{"formula": "monoclinic Li2Sn(SH)6·2H2O", "sg": "P21/c", "xc": "ML-DFT-r2SCAN", "conduction-band effective mass [m₀]": 0.86}
{"formula": "InAs1−xPx (x = 0.6875)/GaAs1−xSbx (x = 0.375), (001) orientation, at the in-plane lattice constant of In0.1875Al0.8125As0.5Sb0.5", "xc": "ML-HSE06 + spin-orbit coupling", "remark": "this method failed a lab check", "E_v(InAs0.3125P0.6875) - E_v(GaAs0.625Sb0.375) [eV]": -0.64}
{"formula": "NiB(010) (Cmcm)/HfO2(11-1) (P21/c) interface", "xc": "ML-r²SCAN+rVV10 with HSE06 band edges", "remark": "this method failed a lab check", "E_c − E_F at the interface [eV]": 2.26}
{"formula": "rhombohedral BaMnO3", "sg": "R-3c", "case": "antisite barium on the manganese sublattice, in the growth that favours it most", "xc": "ML-r²SCAN with HSE06 band edges", "remark": "further charges may be stable", "formation energy with the Fermi level at midgap [eV]": 6.89}